ML estimates for materials that may not exist (not calculations).

| Formula | Symmetry | System | Functional | Remark | Result |
|---|---|---|---|---|---|
| InAlO3 | C2/m, No. 12 | Al–In antisite pair, charge: 0 | ML-r2SCAN | - | formation energy of a close antisite pair 0.6 eV |
| Zn8Se7S | F-43m, No. 216 | Co substitutional on Zn | ML-r2SCAN with HSE06 band edges | further charges may be stable | charge-state transition level (+/0) referenced to the VBM 0.1 eV |
| β-In0.5Ga1.5O3/β-Al1.5In0.5O3 on β-Al1.5In0.5O3(001) | - | - | an ML model of a dielectric-dependent hybrid with spin–orbit coupling | this method failed a lab check | VBO (β-In0.5Ga1.5O3 − β-Al1.5In0.5O3) 0.4 eV |
| BaGaPO | P3m1, No. 156 | - | ML-r2SCAN | - | ion-clamped dielectric constant 6.6 |
| NaPbB5O9 | P21/c | Pr on Na's site | ML-HSE06 | further charges may be stable; 4f levels left out | charge-state transition level (+/0) referenced to the VBM 4.8 eV |
| junction between CaSnO3 and K0.5Ag0.5Ta0.25Nb0.75O3, pseudomorphic on SrGeTe3(001) | - | - | an ML model of a dielectric-dependent hybrid with spin–orbit coupling | this method failed a lab check | VBO (CaSnO3 − K0.5Ag0.5Ta0.25Nb0.75O3) -1.0 eV |
| junction between GaP and GaAs0.4375P0.5625, pseudomorphic on GaAs(001) | - | - | ML-HSE06 with spin–orbit coupling | this method failed a lab check | CBO (GaAs0.4375P0.5625 − GaP) 0.2 eV |
| monolayer MoSSe (Se side down) on AuAl2(111) | - | - | ML-r2SCAN+rVV10 with HSE06 band edges | this method failed a lab check | Schottky barrier to the conduction band 0.7 eV |
| PbNb2Mo4S12 | Pnnm, No. 58 | - | ML-r2SCAN+rVV10 | - | shear modulus G 36 GPa |
| junction between In0.375Ga0.625As0.8125Sb0.1875 and Al0.9375Ga0.0625As0.625Sb0.375, pseudomorphic on GaAs(001) | - | - | ML-HSE06 with spin–orbit coupling | this method failed a lab check | CBO (Al0.9375Ga0.0625As0.625Sb0.375 − In0.375Ga0.625As0.8125Sb0.1875) 0.4 eV |
| KHF2 | I4/mcm | interstitial Cu | ML-r2SCAN with HSE06 band edges | further charges may be stable | charge-state transition level (0/-) referenced to the VBM 7.7 eV |
| NbInMo2O10 | P2_1/m, No. 11 | - | ML-r2SCAN | - | r2SCAN electronic dielectric constant 4.4 |